# Predictions of a model fitted to DFT for known or invented materials (not calculations)

* MgI2(0001)/BaNb2O6(001) stack: ML-r2SCAN+rVV10 with HSE06 band edges valence offset (film less substrate) 0.8 eV
* CdTe(110)/hexagonal BN(0001) stack: ML-r2SCAN+rVV10 with HSE06 band edges valence offset (film less substrate) 1.3 eV